# Learned estimates of DFT results for real and hypothetical materials

ML-r2SCAN+rVV10 run on In3Ir5S12 (Cc) finished: formation energy per atom = -0.59 eV per atom
ML-r2SCAN+rVV10 run on Cs6Mg3Ge3Te8S4 (Fddd) finished: formation energy per atom = -1.01 eV per atom
ML-LAK run on Ba3Sr3Si5 (Pnma) finished: formation energy per atom = -0.47 eV per atom
ML-r2SCAN run on Hf16Fe3Re8Si10 (I4/mmm) finished: formation energy per atom = -0.68 eV per atom